Estimates for ideal, clean interfaces

film of La (111) on TaN-terminated ε-Fe2N-type Ta2N (10−11)
functional: ML-r2SCAN+rVV10
remark: this method has passed no lab check, and failed one on pairs that react
work of separation: 2.69 J/m²

P63/mmc MnBi(10-10) on I4/mmm Ba3In2O6(001)
functional: ML-r2SCAN+rVV10
remark: this method failed a lab check: work of separation
work of separation: 0.52 J/m²

film of perovskite Ti3AlC (111) on antiperovskite Ti3InN (110)
functional: ML-r2SCAN+rVV10
work of separation: 4.41 J/m²

film of cubic Ba3SnO (110) on orthorhombic YF3 (010)
functional: ML-r2SCAN+rVV10
remark: this method failed a lab check: work of separation
work of separation: 0.37 J/m²

film of cubic LaTe (100) on chalcopyrite CuInTe2 (001)
functional: ML-r2SCAN+rVV10
remark: this method failed a lab check: work of separation
work of separation: 1.22 J/m²

film of fcc Ag (110) on tetragonal MoO2 (001)
functional: ML-r2SCAN+rVV10
work of separation: 1.27 J/m²

film of orthorhombic NiGe (001) on cubic TaC (100)
functional: ML-r2SCAN+rVV10
work of separation: 1.86 J/m²

film of β-Ta2N (10-10) on trigonal Ta2C (10-10)
functional: ML-r2SCAN+rVV10
work of separation: 5.01 J/m²

film of orthorhombic SrNbO3 (100) on tetragonal Pd4Se (100)
functional: ML-r2SCAN+rVV10
work of separation: 2.93 J/m²

Fm-3m Pt(111) on I4/mcm Fe2B(211)
functional: ML-r2SCAN+rVV10
work of separation: 4.78 J/m²

film of α2-Ti3Al (0001) on palmierite-type Ba3P2O8 (0001)
functional: ML-r2SCAN+rVV10
remark: this method failed a lab check: work of separation
work of separation: 0.81 J/m²

film of hexagonal TaB2 (10-12) on cubic MgAu (110)
functional: ML-r2SCAN+rVV10
work of separation: 2.48 J/m²

P63/mcm Sc5Ge3(10-10) on P63/m Si3N4(10-10)
functional: ML-r2SCAN+rVV10
remark: this method failed a lab check: work of separation
work of separation: 3.82 J/m²

film of orthorhombic V2B3 (010) on cubic HfC (100)
functional: ML-r2SCAN+rVV10
work of separation: 3.82 J/m²

film of tetragonal Cr5B3 (112) on hexagonal TaS2 (0001)
functional: ML-r2SCAN+rVV10
work of separation: 2.36 J/m²

film of CsCl-type YbIn (111) on orthorhombic BaPd (010)
functional: ML-r2SCAN+rVV10
work of separation: 1.48 J/m²